Estimated by a model fitted to DFT

Cl on O's site next to interstitial K in θ-Al2O3 (C2/m) was studied in ML-HSE06, where its binding energy (positive if they attract) (between neutral defects) equals 1.63 eV.
The Li_i-K_i associate in o-hafnia (Pca2_1, orthorhombic) was studied in ML-estimated HSE06, where its binding energy (positive if they attract) (K_i(-1) + Li_i(-1) → K_i–Li_i(-2)) equals 0.47 eV.
Within ML-estimated HSE06, La on Hf's site next to interstitial Be in HfSiO4 (I41/amd) (remark: shallow levels aren't counted) is found to have a transition level above valence band (+1/-1) of 5.31 eV.
Within ML-predicted HSE06, the S_C-As_Si associate in 3C-silicon carbide is found to have a binding energy (positive if they attract) (Fermi level at mid-gap) of -1.55 eV.
Within ML-HSE06, diffusion of O-site C via O vacancies in α-quartz germania (P3_121, trigonal) (q=-2) is found to have a migration barrier of 3.62 eV.
The Li_i-O_N associate in gallium nitride was studied in ML-HSE06, where its binding energy (positive if they attract) (Fermi level at the valence band's top) equals -0.55 eV.
Diffusion of Zr-site Lu via Zr vacancies in monoclinic zirconium dioxide (P2_1/c, monoclinic) (q=-5) was studied in estimated r2SCAN, where its migration barrier equals 2.58 eV.
The K_i-Sr_Si associate in zircon-type ZrSiO4 was studied in estimated HSE06, where its binding energy (positive if they attract) (Sr_Si(+1) + K_i(+1) → Sr_Si–K_i(+2)) equals 0.41 eV.
The Si_i-P_Si associate in silicon was studied in estimated HSE06 (remark: shallow levels aren't counted), where its transition level above valence band (+1/0) equals 0.44 eV.
Within ML-estimated HSE06, the O_N-F_N associate in h-boron nitride (remark: shallow levels aren't counted) is found to have a transition level above valence band (+3/+2) of 1.42 eV.
Within ML-estimated HSE06, a vacancy of Hf next to interstitial Li in HfZrO4 (Pc) (an ordered alloy) (remark: shallow levels aren't counted) is found to have a transition level above valence band (+1/0) of 1.36 eV.
The Ti_In-Sn_In associate in indium phosphide was studied in ML-estimated HSE06, where its binding energy (positive if they attract) (Sn_In(+1) + Ti_In(+1) → Sn_In–Ti_In(+2)) equals -0.28 eV.
The Cu_i-Mg_Si associate in quartz (silica) (P3_221, trigonal) was studied in ML-HSE06, where its binding energy (positive if they attract) (Mg_Si(-1) + Cu_i(+1) → Mg_Si–Cu_i(0)) equals 2.7 eV.
Diffusion of O-site S via O vacancies in bixbyite yttria (Ia-3, cubic) (q=+2) was studied in ML-predicted HSE06, where its migration barrier equals 1.84 eV.
Within ML-predicted HSE06, the Vac_Ca-Cu_Ca associate in fluorite calcium fluoride (remark: shallow levels aren't counted) is found to have a transition level above valence band (-2/-3) of 4.47 eV.
Within ML-predicted HSE06, Be on C's site next to interstitial Li in C (Fd-3m) is found to have a binding energy (positive if they attract) (Fermi level at the conduction band's bottom) of 2.91 eV.
Within ML-HSE06, the Ta_In-Lu_In associate in CuAu-type InGaAs2 (alloy with ordered site occupancy) is found to have a binding energy (positive if they attract) (between neutral defects) of 0.04 eV.
The F_i-Fe_Ga associate in monoclinic gallium(III) oxide was studied in ML-HSE06 (remark: shallow levels aren't counted), where its transition level above valence band (0/-1) equals 1.53 eV.
The Cu_i-Al_Ge associate in germanium was studied in estimated HSE06, where its binding energy (positive if they attract) (Al_Ge(-1) + Cu_i(+1) → Al_Ge–Cu_i(0)) equals 0.42 eV.
Within estimated HSE06, the Y_Si-Cd_Si associate in β-silicon nitride (P6_3/m, hexagonal) is found to have a binding energy (positive if they attract) (Cd_Si(-1) + Y_Si(0) → Cd_Si–Y_Si(-1)) of 0.51 eV.
The Cl_As-C_As associate in aluminum arsenide was studied in ML-HSE06 (remark: shallow levels aren't counted), where its transition level above valence band (+1/0) equals 1.62 eV.
Within ML-HSE06, the F_i-Fe_W associate in 2H-tungsten diselenide is found to have a binding energy (positive if they attract) (Fermi level at the valence band's top) of 0.1 eV.
Diffusion of interstitial W in ordered crystalline IGZO (P2/m, monoclinic) (q=+2) was studied in ML-predicted r2SCAN, where its migration barrier equals 1.03 eV.